| crystal | method | remark | hole barrier from the film into the substrate [eV] |
|---|---|---|---|
| Xe(110) [Fm3̄m]/Ca₅P₃O₁₂F(0001) [P6₃/m] interface | ML-r2SCAN+rVV10 with HSE06 band edges | - | -0.7 |
| SiGe(110) [F4̄3m]/TlSbSe₂(101̄4) [R3̄m] interface | ML-r2SCAN+rVV10 with HSE06 band edges | - | 0.0 |
| PbTi₃O₇(100) [P2₁/m]/Ag₂O(110) [Pn3̄m] interface | ML-r2SCAN+rVV10 with HSE06 band edges | - | -0.9 |
| F-43m YPtSb(110) on P63/mmc MoSe2(0001) | ML-r2SCAN+rVV10 with HSE06 band edges | - | 1.2 |
| F-43m TmNiSb(100) on R-3c Ga2O3(10-11), fit 2 | ML-r2SCAN+rVV10 with HSE06 band edges | 4f levels left out | 4.3 |
| Pnma YCrO3(100) on P2/c MgWO4(110) | ML-r2SCAN+rVV10 with HSE06 band edges | - | 1.5 |
| MnSe(100) [Fm3̄m]/GeTe(100) [Fm3̄m] interface | ML-r2SCAN+rVV10 with HSE06 band edges | - | -0.5 |
| SrGd₂O₄(001) [Pnma]/ZnO(0001)A [P6₃mc] interface, lattice match 2 | ML-r2SCAN+rVV10 with HSE06 band edges | 4f levels left out | -0.1 |
| GdScO₃(001) [Pnma]/CuGaS₂(110) [I4̄2d] interface | ML-r2SCAN+rVV10 with HSE06 band edges | 4f levels left out | -1.9 |
| KCl(100) [Fm3̄m]/PbS(100) [Fm3̄m] interface, lattice match 2 | ML-r2SCAN+rVV10 with HSE06 band edges | - | -3.3 |
| RbHoS₂(0001) [R3̄m]/CuBS₂(103) [I4̄2d] interface | ML-r2SCAN+rVV10 with HSE06 band edges | 4f levels left out | 1.5 |
| HfSe₃(101̄) [P2₁/m]/CdS(110) [F4̄3m] interface | ML-r2SCAN+rVV10 with HSE06 band edges | - | 1.4 |
| Ge₂Sb₂Te₅(0001) [P3̄m1]/MgO(100) [Fm3̄m] interface | ML-r2SCAN+rVV10 with HSE06 band edges | - | 1.8 |
| Lu₂Ti₂O₇(110) [Fd3̄m]/PrOI(001) [P4/nmm] interface, lattice match 2 | ML-r2SCAN+rVV10 with HSE06 band edges | 4f levels left out | -0.2 |
| SnS₂(0001) [P3̄m1]/RuGa₂(001) [Fddd] interface | ML-r2SCAN+rVV10 with HSE06 band edges | - | -1.9 |
| R3c LiNbO3(11-20) on F-43m GaSb(110) | ML-r2SCAN+rVV10 with HSE06 band edges | - | -4.4 |